Values estimated by a neural network (not calculations).

Calculations on amorphous Si92Ti8 oxynitride with 25% N with ML-r²SCAN+rVV10 (remark: a learned potential made the glass) yield a ΔE_form of -2.4 eV per atom.